Estimated by a model fitted to DFT

Within estimated r2SCAN+rVV10, silver(001)/aluminum fluoride (01$\bar{1}$2) (remark: this method failed a lab check: a work of adhesion's change between two substrates) is found to have an ideal work of separation of 0.3 J/m².
Within estimated r2SCAN+rVV10, Fm-3m TbAs(100) on I41/amd WB(001) is found to have an ideal work of separation of 2 J/m².
Pnma NdScO3(100) on R-3m RbLaO2(10-14) was studied in estimated r2SCAN+rVV10, where its ideal work of separation equals 0.9 J/m².
Within estimated r2SCAN+rVV10, molybdenum diphosphide (010) deposited on copper(II) sulfide (0001) is found to have an ideal work of separation of 1.2 J/m².
Within estimated r2SCAN+rVV10, iron(II,III) oxide (100) deposited on PZT 50/50 (110) [perovskite (100)] (remark: this method failed a lab check: work of separation) is found to have an ideal work of separation of 2.1 J/m².
Within estimated r2SCAN+rVV10, gallium arsenide (111)B deposited on CaGe$_{2}$O$_{5}$(010) is found to have an ideal work of separation of 0.7 J/m².
Within estimated r2SCAN+rVV10, I4/mcm CuAl2(211) on P6/mmm LaGa2(10-12) is found to have an ideal work of separation of 2.3 J/m².
NdZn(110) deposited on ThRh$_{3}$(111) was studied in estimated r2SCAN+rVV10, where its ideal work of separation equals 3.1 J/m².
molybdenum phosphide (10$\bar{1}$1) deposited on KNdS$_{2}$(10$\bar{1}$1) was studied in estimated r2SCAN+rVV10 (remark: this method failed a lab check: work of separation), where its ideal work of separation equals 1 J/m².
Zn(0001) on MoO3(100) (molybdite structure) was studied in estimated r2SCAN+rVV10 (remark: this method failed a lab check: a work of adhesion's change between two substrates), where its ideal work of separation equals 0.7 J/m².
Within estimated r2SCAN+rVV10, lithium(100) deposited on nickel antimonide (10$\bar{1}$1) is found to have an ideal work of separation of 2 J/m².
iridium(111) deposited on indium germanate (110) was studied in estimated r2SCAN+rVV10 (remark: this method failed a lab check: work of separation), where its ideal work of separation equals 1.6 J/m².
Within estimated r2SCAN+rVV10, hexagonal cobalt(0001) deposited on Cu$_{2}$SnTe$_{3}$(121) is found to have an ideal work of separation of 1.8 J/m².
P-6m2 MoP(10-11) on P4mm BaTiO3(110) was studied in estimated r2SCAN+rVV10 (remark: this method failed a lab check: work of separation), where its ideal work of separation equals 1.6 J/m².
dimolybdenum carbide (101) deposited on Ti$_{2}$Se(010) was studied in estimated r2SCAN+rVV10, where its ideal work of separation equals 3.8 J/m².
TaNi$_{3}$(100) deposited on iron(110) was studied in estimated r2SCAN+rVV10, where its ideal work of separation equals 5.1 J/m².
Within estimated r2SCAN+rVV10, ZrMo$_{2}$(111) deposited on aluminum tetraoxycarbide (110) (remark: this method failed a lab check: work of separation) is found to have an ideal work of separation of 2.2 J/m².
Within estimated r2SCAN+rVV10, tetrairon nitride (110) deposited on B$_{13}$C$_{2}$(01$\bar{1}$2) is found to have an ideal work of separation of 5 J/m².
Fm-3m TiN(100) on P63mc InN(11-20) was studied in estimated r2SCAN+rVV10 (remark: this method failed a lab check: work of separation), where its ideal work of separation equals 2 J/m².
Within estimated r2SCAN+rVV10, copper(111)/dinickel boride (112) (remark: this method has passed no lab check, and failed one on pairs that react) is found to have an ideal work of separation of 3.6 J/m².
molybdenum disilicide (110) deposited on zirconium nitride (100) was studied in estimated r2SCAN+rVV10, where its ideal work of separation equals 2.4 J/m².
Within estimated r2SCAN+rVV10, dimolybdenum nitride (001) deposited on platinum(II) sulfide (001) (remark: this method failed a lab check: work of separation) is found to have an ideal work of separation of 2.1 J/m².
Within estimated r2SCAN+rVV10, hexagonal cobalt(10$\bar{1}$1) deposited on RbSmO$_{2}$(0001) (remark: this method failed a lab check: work of separation) is found to have an ideal work of separation of 0.5 J/m².
arsenic triselenide (010) deposited on RbYS$_{2}$(10$\bar{1}$4) was studied in estimated r2SCAN+rVV10, where its ideal work of separation equals 0.4 J/m².
P63mc ZnO(11-20) on Pnma LaScO3(001) was studied in estimated r2SCAN+rVV10, where its ideal work of separation equals 1.6 J/m².
Fm-3m Al(110) on Pcca BiGaO3(001) was studied in estimated r2SCAN+rVV10 (remark: this method failed a lab check: work of separation), where its ideal work of separation equals 1.3 J/m².
Within estimated r2SCAN+rVV10, NdZn(110) deposited on CuAl(11$\bar{2}$) is found to have an ideal work of separation of 2.5 J/m².
Within estimated r2SCAN+rVV10, AuSn$_{4}$(001) deposited on gold(111) is found to have an ideal work of separation of 1.5 J/m².
strontium metaantimonate (10$\bar{1}$2) deposited on beryllium selenide (110) was studied in estimated r2SCAN+rVV10, where its ideal work of separation equals 1.3 J/m².
nickel antimonide (0001) deposited on indium monoselenide (0001) (P6$_{3}$/mmc) was studied in estimated r2SCAN+rVV10 (remark: this method failed a lab check: work of separation), where its ideal work of separation equals 1.6 J/m².
P4/mmm TaRu(111) on P-3m1 Rb2PtC2(10-10) was studied in estimated r2SCAN+rVV10 (remark: this method failed a lab check: work of separation), where its ideal work of separation equals 0.6 J/m².
RbTmO$_{2}$(0001) deposited on tungsten diselenide (0001) was studied in estimated r2SCAN+rVV10, where its ideal work of separation equals 0.3 J/m².